# Values estimated by a neural network for possibly hypothetical materials

compound & space group & theory & C11 [GPa] \\
\hline
La₃Sc₂Sn₃ & P6₃/mcm, no. 193 & ML-DFT-r2SCAN & 108 \\
TiSr3Al2 & Pmmm & ML-DFT-r2SCAN & 51 \\